Machine-learning estimates for possibly hypothetical materials (not simulated directly).

We ran ML-r2SCAN on PrPt4Ga (P-6m2) and found that its bulk modulus is 177 GPa. When O at infinite dilution in face-centered tetragonal indium metal is calculated with ML-r2SCAN, the heat of solution from its element is -1.09 eV. We ran ML-r2SCAN+rVV10 on a (201)-oriented surface of Mg4TeO2S (P-4m2) and found that its surface energy is 0.79 J/m². When the InGaP (93.75% In)/MgS heterojunction (substrate: ZnTe(001)) is calculated with ML-HSE06 + spin-orbit coupling (remark: this method failed a lab check), the electron barrier from the first layer into the second is 1.05 eV. When Li2SrPaCl8 (Pnc2) is calculated with ML-r2SCAN+rVV10, the bulk modulus is 27.2 GPa. When a neutral O monovacancy in SrLaYO4 (Pnma) (in the oxygen-rich limit) is calculated with ML-r2SCAN, the formation energy is 6.88 eV. We ran an ML model of a dielectric-dependent hybrid + spin-orbit coupling on the BiGaO3/SrHf0.5Sn0.5O3 heterojunction (substrate: Ba0.5Sr0.5TiO3(001)) (remark: this method failed a lab check) and found that its electron barrier from the first layer into the second is 2.34 eV. When Sn6AsTe3Se2 (C2/m) is calculated with ML-r2SCAN+rVV10, the formation energy is -0.27 eV per atom.